Machine-learning estimates, not calculations

{"compound": "orthorhombic HfO2", "space_group": "Pca2_1", "system": "interstitial copper next to indium on the hafnium site", "method": "estimated hybrid DFT (HSE06)", "pairing energy for (In(Hf)-Cu(i))^-2 from In(Hf)^-1 + Cu(i)^-1 (positive means attraction) [eV]": 0.2}
{"compound": "α-Al2O3", "system": "yttrium on the aluminum site next to tellurium on the oxygen site", "method": "ML-estimated hybrid DFT (HSE06)", "pairing energy for (Te(O)-Y(Al))^0 from Te(O)^0 + Y(Al)^0 (positive means attraction) [eV]": 0.37}
{"compound": "ceria (CeO2)", "system": "missing cerium atom next to gallium on the oxygen site", "method": "ML-estimated hybrid DFT (HSE06)", "pairing energy for (Ga(O)-V(Ce))^+3 from Ga(O)^+5 + V(Ce)^-2 (positive means attraction) [eV]": 5.07}
{"compound": "monoclinic ZrO2", "space_group": "P21/c", "system": "In on Zr's site next to interstitial Ni", "method": "estimated hybrid DFT (HSE06)", "pairing energy for (In(Zr)-Ni(i))^-1 from In(Zr)^-1 + Ni(i)^0 (positive means attraction) [eV]": 0.35}
{"compound": "CuAu-I ordered InGaAs2", "space_group": "P-4m2", "system": "Cl on As's site next to Zr on Ga's site, an ordered alloy", "method": "ML-predicted hybrid DFT (HSE06)", "pairing energy for p-type limit, EF = Ev (positive means attraction) [eV]": -0.43}
{"compound": "low quartz (SiO2)", "system": "scandium on the silicon site next to beryllium on the silicon site", "method": "ML-predicted hybrid DFT (HSE06)", "pairing energy for EF = Ev + Eg/2 (positive means attraction) [eV]": -0.89}
{"compound": "cubic BN", "space_group": "F-43m", "system": "tin on the boron site next to selenium on the nitrogen site", "method": "estimated hybrid DFT (HSE06)", "pairing energy for n-type limit, EF = Ec (positive means attraction) [eV]": 1.51}
{"compound": "zinc-blende Si0.5Ge0.5", "system": "phosphorus on the germanium site next to magnesium on the germanium site, ordered alloy structure", "method": "ML-predicted hybrid DFT (HSE06)", "pairing energy for (Mg(Ge)-P(Ge))^-1 from Mg(Ge)^-2 + P(Ge)^+1 (positive means attraction) [eV]": 0.76}